Approximate values from a learned model

ML-r2SCAN+rVV10 run on Ba1 Ca2 N8 Pr12 Te9 in Pnma finished: rigidity modulus = 30.5 GPa
an ML model of a dielectric-dependent hybrid with spin–orbit coupling run on SrSn0.75Ti0.25O3/LaScO3 on BaSnO3(001) (remark: this method failed a lab check) finished: conduction band offset of LaScO3 with respect to SrSn0.75Ti0.25O3 = 1.56 eV
ML-r2SCAN meta-GGA run on crystalline Zr3TaC4 on top of HfO2, with 7 interfacial O atoms per nm² (remark: a learned potential made the glass) finished: rigid work of separation = 2.43 J/m²
ML-HSE06 with spin–orbit coupling run on In0.4375Al0.5625As/In0.8125Ga0.1875P on GaAs(001) (remark: this method failed a lab check) finished: valence band offset of In0.4375Al0.5625As with respect to In0.8125Ga0.1875P = 0.22 eV
ML-r2SCAN+rVV10 run on Pt3Au5 in Cmmm, (331) surface finished: work function φ = 5.47 eV
ML-r2SCAN+rVV10 with HSE06 band edges run on Ta (110)/CdF2 (110) interface finished: electron injection barrier = -0.02 eV
ML-r2SCAN+rVV10 with HSE06 band edges run on Ga (010) contact to 1L-BiOBr (remark: this method failed a lab check) finished: electron injection barrier = -0.29 eV
ML-r2SCAN+rVV10 with HSE06 band edges run on Ru (10-11) contact to 1L-InSe (remark: this method failed a lab check) finished: electron injection barrier = 0.98 eV
ML-HSE06 with spin–orbit coupling run on In0.375Al0.625As0.625Sb0.375–Al0.75In0.25Sb heterointerface grown on InP(001) (remark: this method failed a lab check) finished: conduction band offset of In0.25Al0.75Sb with respect to In0.375Al0.625As0.625Sb0.375 = 0.01 eV
ML-r2SCAN+rVV10 run on Cr4 Sn1 Te8 in Cm finished: compression modulus = 35.8 GPa
an ML model of a dielectric-dependent hybrid with spin–orbit coupling run on β-Al0.25In0.25Ga1.5O3–β-Ga1.75In0.25O3 heterointerface grown on β-Al1.25Ga0.75O3(−201) (remark: this method failed a lab check) finished: valence band offset of β-Al0.25In0.25Ga1.5O3 with respect to β-In0.25Ga1.75O3 = -0.01 eV
ML-r2SCAN meta-GGA run on La2 O5 Zn2 in C2/c finished: effective hole mass = 1.36 m0